| Crystal | Space group | Method | Maximum plasma frequency [eV] |
|---|---|---|---|
| tetragonal Ca3Ge2N2 | I4/mmm | ML-r²SCAN | 4.59 |
| monoclinic Tc3CSe3 | P21/m | ML-r²SCAN | 3.03 |
| hexagonal La2Al3SnPtAu3 | P-6m2 | ML-r²SCAN | 4.80 |
| trigonal Y9Mg19Ti2Al3Au6 | P-3m1 | ML-r²SCAN | 2.46 |
| hexagonal ScIr3B2 | P6/mmm | ML-r²SCAN | 5.58 |
| CeNiCu | Pnma | ML-r²SCAN | 2.62 |
| trigonal CrSn6P8Au2 | P31m | ML-r²SCAN | 3.04 |
| monoclinic Cd4Ti2Co5 | P2/m | ML-r²SCAN | 3.47 |
| In3ZnSi3 | C2/m | ML-r²SCAN | 5.12 |
| tetragonal Sr2Pt2As | P4/mbm | ML-r²SCAN+rVV10 | 4.65 |
| monoclinic LaCo2Si2 | P21/c | ML-r²SCAN | 2.27 |
| tetragonal ordered Zr0.8Ti0.2Cu | P4/mmm | ML-r²SCAN | 3.94 |
| hexagonal Sn2GeBiSb2As3 | P-62m | ML-r²SCAN+rVV10 | 3.25 |
| tetragonal CaNi2InAl | I4mm | ML-r²SCAN | 5.36 |
| La3Mg2Ni3Ga | P212121 | ML-r²SCAN | 2.83 |
| tetragonal Zn4NiIr2Pt3 | I4/mmm | ML-r²SCAN | 5.49 |